Within ML-r2SCAN+rVV10 with HSE06 band edges, CoAl (110) deposited on BaO (110) is found to have an electron barrier height of 0.60 eV.
Within ML-HSE06, orthorhombic BaZrOBr4 [Pca21] is found to have a static dielectric constant of 9.9.